Machine-learning estimates, not calculations

compound; method; remark; result
tetragonal WSi2(110)/trigonal AgScSe2(0001) junction; ML-r²SCAN+rVV10; this method failed a lab check: work of separation; work of separation (WoS) 1.41 J/m²
cubic LaS(100)/tetragonal SnO2(110) junction; ML-r²SCAN+rVV10; this method failed a lab check: work of separation; work of separation (WoS) 2.39 J/m²
hexagonal MoN(10-10)/cubic CdSe(100) junction; ML-r²SCAN+rVV10; this method failed a lab check: work of separation; work of separation (WoS) 1.25 J/m²
antifluorite Ir2P(100)/TiSi2(001) [Cmcm] junction; ML-r²SCAN+rVV10; -; work of separation (WoS) 5.24 J/m²
hexagonal Ti(0001)/cubic Cs2PtCl6(110) junction; ML-r²SCAN+rVV10; this method failed a lab check: work of separation; work of separation (WoS) 2.44 J/m²
MgO(110) with a CuPd(110) overlayer; ML-r²SCAN+rVV10; this method failed a lab check: a work of adhesion's change between two substrates; interfacial cleavage energy 2.01 J/m²
cubic LaMg2(110)/M-LiTa3O8(110) junction; ML-r²SCAN+rVV10; this method failed a lab check: work of separation; work of separation (WoS) 1.53 J/m²
Heusler Co2MnGe(110)/ilmenite-type CaSnO3(10-14) junction; ML-r²SCAN+rVV10; this method failed a lab check: work of separation; work of separation (WoS) 1.85 J/m²
Fm-3m La(100) on P21/c HfO2(10-1); ML-r²SCAN+rVV10; this method failed a lab check: work of separation; work of separation (WoS) 1.72 J/m²
rhombohedral Pd20Te7(01-12)/CrB-type NiB(111) junction; ML-r²SCAN+rVV10; -; work of separation (WoS) 2.5 J/m²
Pm-3n V3Sb(100) on Pnma Pd3B(110); ML-r²SCAN+rVV10; -; work of separation (WoS) 4.09 J/m²
Fd-3m LuIr2(111) on Im-3m Ra(110); ML-r²SCAN+rVV10; -; work of separation (WoS) 2.42 J/m²
C2/m Sr2Ru3O10(100) on R3m MoS2(0001); ML-r²SCAN+rVV10; this method failed a lab check: work of separation; work of separation (WoS) 0.39 J/m²
Pnma PtSi(101) on P-6m2 LiPd(10-10); ML-r²SCAN+rVV10; -; work of separation (WoS) 3.31 J/m²
oP10-CrB4(001)/rhombohedral CaCN2(01-12) junction; ML-r²SCAN+rVV10; this method failed a lab check: work of separation; work of separation (WoS) 1.24 J/m²
L12 HfIr3(100)/trigonal PtSe2(0001) junction; ML-r²SCAN+rVV10; -; work of separation (WoS) 2.12 J/m²
hexagonal LiO(10-10)/tetragonal LaCuOSe(100) junction; ML-r²SCAN+rVV10; -; work of separation (WoS) 0.62 J/m²
C15 ScNi2(111)/hexagonal TiB2(0001) junction; ML-r²SCAN+rVV10; -; work of separation (WoS) 5.4 J/m²
tetragonal Fe2B(001)/ferroelectric orthorhombic ZrO2(100) junction; ML-r²SCAN+rVV10; this method failed a lab check: work of separation; work of separation (WoS) 2.18 J/m²
P63/mmc Cr2AlC(0001) on Pbca ZnSb(010); ML-r²SCAN+rVV10; this method failed a lab check: work of separation; work of separation (WoS) 2.66 J/m²
fcc Co(100)/rhombohedral NaInS2(10-14) junction; ML-r²SCAN+rVV10; this method failed a lab check: work of separation; work of separation (WoS) 1.7 J/m²
P21212 Pd7Se4(110) on Pmn21 Cu2MgSiSe4(110); ML-r²SCAN+rVV10; this method failed a lab check: work of separation; work of separation (WoS) 0.97 J/m²
AuCu3-type TmIn3(100)/perovskite Ti3AlC(100) junction; ML-r²SCAN+rVV10; -; work of separation (WoS) 2.61 J/m²
Fm-3m TbAs(100) on P63/mcm Zr5Ge3(10-10); ML-r²SCAN+rVV10; -; work of separation (WoS) 2.3 J/m²
V(110) on LaAlO3(10−14) (rhombohedral perovskite structure); ML-r²SCAN+rVV10; this method failed a lab check: a work of adhesion's change between two substrates; interfacial cleavage energy 2.37 J/m²
L12 HfIr3(110)/fcc Cu(111) junction; ML-r²SCAN+rVV10; -; work of separation (WoS) 3.94 J/m²
WSi-terminated W5Si3(110) with a Rh(001) overlayer; ML-r²SCAN+rVV10; this method has passed no lab check, and failed one on pairs that react; interfacial cleavage energy 5.67 J/m²
cubic HfN(100)/fcc Pt(100) junction; ML-r²SCAN+rVV10; -; work of separation (WoS) 4.71 J/m²
cubic InP(100)/cubic SnF3(110) junction; ML-r²SCAN+rVV10; -; work of separation (WoS) 0.67 J/m²
marcasite-type CuSe2(010)/tetragonal SnO2(110) junction; ML-r²SCAN+rVV10; this method failed a lab check: work of separation; work of separation (WoS) 0.45 J/m²
rock-salt NdTe(100)/cubic InP(110) junction; ML-r²SCAN+rVV10; this method failed a lab check: work of separation; work of separation (WoS) 0.86 J/m²
Immm Ti3B4(001) on P42/mnm TiO2(110); ML-r²SCAN+rVV10; this method failed a lab check: work of separation; work of separation (WoS) 3.11 J/m²